Output of a DFT surrogate for possibly hypothetical materials (not calculations):

orthorhombic Pd₅Pt₂Ru in Pbam was studied in ML-DFT-LDA, where its shear modulus μ equals 80 GPa.

Within ML-r²SCAN, Sr7Pd17O24 in Pm is found to have a shear modulus μ of 57 GPa.

Within ML-r²SCAN, rhombohedral HfTiCr₃As₅ in R3m is found to have a shear modulus μ of 68 GPa.

Within ML-r²SCAN, orthorhombic Ta₃Cr₈Si₈ in Pnma is found to have a shear modulus μ of 121 GPa.

Within ML-r2SCAN+rVV10, Nb4NiBi2 in I4/mcm is found to have a shear modulus μ of 62 GPa.

Within ML-r²SCAN, monoclinic MnCuAu₄ in C2/m is found to have a shear modulus μ of 31.9 GPa.

Within ML-r²SCAN, hexagonal Fe₃VO₇ in P6₃ is found to have a shear modulus μ of 48.0 GPa.

Within ML-r²SCAN, hexagonal BaTc₃N₆ in P6̄2m is found to have a shear modulus μ of 56 GPa.

tetragonal ThCo₆IrRh₃ in P4₁ was studied in ML-r²SCAN, where its shear modulus μ equals 63 GPa.

triclinic Ta₂ZnCu₃MoO₁₁ in P1̄ was studied in ML-r2SCAN+U, where its shear modulus μ equals 78 GPa.

Within ML-r²SCAN, trigonal ordered YMg₀.₅Zn₁.₅ in P3̄m1 is found to have a shear modulus μ of 35.8 GPa.

Within ML-r²SCAN, hexagonal GaNbAs₂ in P6̄m2 is found to have a shear modulus μ of 60 GPa.

monoclinic Ni₂₆Pt₅AuGe₃₁Si in Pm was studied in ML-r²SCAN, where its shear modulus μ equals 66 GPa.

Within ML-GGA-PBEsol, Gd5B2O2Hf4 in C2/m is found to have a shear modulus μ of 57 GPa.

Within ML-r2SCAN+U+rVV10, CaZnGa2Co6F22 in P3 is found to have a shear modulus μ of 31.0 GPa.

Within ML-r2SCAN+U, rhombohedral CoTcO₃ in R3̄ is found to have a shear modulus μ of 70 GPa.